Within ML-RPBE, the (101) surface of Rh5ZnGa (C2/m) is found to have an adsorption energy of C by RPBE of 1.59 eV.